These calculated values have been blurred a little, so none is exact

Crystal, Symmetry, System, Functional, Remark, Result
theta-Al2O3, -, vacant Al site with a single Ga atom replacing Al as its nearest neighbour, approximate HSE06, -, "energy lowering upon pairing, Ga_Al(0) + v_Al(0) → Ga_Al–v_Al(0) -0.3 eV"
α-quartz SiO2, P3221, V_Si defect and substitutional F on the O site side by side, approximate HSE06, F_O–v_Si(-3) may not be converged; the host may rearrange around v_Si(-2), charge-conserving binding energy for F_O(-1) + v_Si(-2) → F_O–v_Si(-3) 6.13 eV
wurtzite BeO, P63mc, substitutional Li on the Be site and B on the Be sublattice side by side, approximate HSE06, B_Be–Li_Be(-6) can rearrange into a lower defect; some electrons of B_Be–Li_Be(-6) may be the host's own; B_Be–Li_Be(-6) may not be converged; B_Be(-4) can rearrange into a lower defect; B_Be(-4) may not be converged, energy gain upon B_Be(-4) + Li_Be(-1) + e⁻ → B_Be–Li_Be(-6) -1.43 eV
4H-SiC, -, Al_Si substitution paired with titanium in place of one silicon atom, approximate HSE06, a level of Al_Si(0) may be missing, binding energy at E_F = the valence band's top -0.49 eV
monoclinic HfO2, -, nearest-neighbour pair of the Mg-on-Hf substitution and the Ti-on-Hf substitution, approximate HSE06, -, "complex binding energy, Mg_Hf(-2) + Ti_Hf(-1) → Mg_Hf–Ti_Hf(-3) -0.34 eV"
rhombohedral LaAlO3, -, F_O substitutional defect adjacent to the O vacancy, approximate HSE06, -, "binding energy, neutral complex from neutral partners -0.3 eV"
cubic In2O3, -, aluminum on the indium site next to a Ge_In substitution, approximate HSE06, -, binding energy (positive if they attract) (between neutral defects) 0.08 eV
cubic GaAs, -, complex of one Se atom in place of a host As atom and Ga on the As sublattice at nearest-neighbour separation, approximate HSE06, -, fixed-charge binding energy for Ga_As(-2) + Se_As(+1) → Ga_As–Se_As(-1) 0.79 eV
zinc-blende GaP, -, N on the P sublattice next to a single P vacancy, approximate HSE06, N_P–v_P can rearrange into a lower defect; v_P can rearrange into a lower defect, reaction energy gain for N_P(0) + v_P(+1) → N_P–v_P(+1) -0.05 eV
bulk 2H-WSe2, -, first-neighbour pair formed by interstitial H and substitutional Nb on the W site, approximate HSE06, -, binding energy (positive if they attract) (Fermi level at the conduction band's bottom) -0.15 eV
bixbyite Y2O3, -, complex of Al on the Y sublattice and the H interstitial at nearest-neighbour separation, approximate HSE06, -, complex binding energy for total charge -1 -0.08 eV
beta-Ga2O3, -, Si on Ga's site next to a vacancy of O, approximate HSE06, -, binding energy of the +1 complex -0.76 eV
diamond, -, complex of S on the C sublattice and Sn at a site normally held by C at nearest-neighbour separation, approximate HSE06, -, "energy lowering upon pairing, S_C(+1) + Sn_C(0) → S_C–Sn_C(+1) -0.78 eV"
β-Si3N4, -, Ge-on-Si substitution as a nearest neighbour of the P-on-Si substitution, approximate HSE06, Ge_Si–P_Si(-5) has rearranged away from the named sites; some electrons of Ge_Si–P_Si(-5) may be the host's own; Ge_Si–P_Si(-5) may not be converged; some electrons of P_Si(-3) may be the host's own, binding energy at E_F = the conduction band's bottom -1.63 eV
hexagonal La2O3, P-3m1, complex of an Y atom occupying a La site and a H_i interstitial, approximate HSE06, -, binding energy (positive if they attract) (Y_La(0) + H_i(-1) → Y_La–H_i(-1)) 0.09 eV
wurtzite AlN, P63mc, nearest-neighbor pair of Zn on the Al site and Be replacing an Al atom, approximate HSE06, -, binding energy (attraction positive) for Be_Al(-1) + Zn_Al(-1) → Be_Al–Zn_Al(-2) -0.79 eV
zinc-blende ZnS, -, Al_Zn-V_S pair, approximate HSE06, -, binding energy of the complex formed via Al_Zn(+1) + v_S(0) → Al_Zn–v_S(+1) -0.59 eV
monoclinic ZrO2, -, nearest-neighbor pair of Si substituting for Zr and N at an O site, approximate HSE06, N_O–Si_Zr(+5) can rearrange into a lower defect; N_O–Si_Zr(+5) may not be converged, binding energy (positive if they attract) (N_O(+5) + Si_Zr(0) → N_O–Si_Zr(+5)) 2.01 eV
tetragonal SrTiO3, -, V_O defect directly beside Fe at a site normally held by Ti, approximate HSE06, "sensitive to the host's soft mode; the perfect host can distort, which the reference lacks", binding energy at E_F = mid-gap 0.23 eV
"Hf0.5Zr0.5O2 in hafnia's polar orthorhombic form, with Hf and Zr in alternate (001) planes", -, Ti_Hf substitutional defect with one F atom in place of a host O atom as its nearest neighbour, approximate HSE06, -, binding energy (positive if they attract) (F_O(+1) + Ti_Hf(-1) → F_O–Ti_Hf(0)) 0.48 eV
anatase TiO2, I41/amd, complex of an empty O lattice site and the V_Ti defect at nearest-neighbour separation, approximate HSE06, the host may rearrange around v_O–v_Ti(0); the host may rearrange around v_Ti(0), neutral binding energy 5.09 eV
zinc-blende CdTe, -, chlorine on the tellurium site paired with a cadmium vacancy, approximate HSE06, -, binding energy for E_F pinned at the conduction band's bottom 1.13 eV
diamond cubic Si, -, Ga on Si's site next to N on Si's site, approximate HSE06, -, energy released by the reaction Ga_Si(-1) + N_Si(+1) → Ga_Si–N_Si(0) 0.95 eV
diamond-cubic Ge, Fd-3m, As_Ge substitutional defect immediately neighbouring the As-on-Ge substitution, approximate HSE06, -, binding energy with the Fermi level at the valence band's top -0.47 eV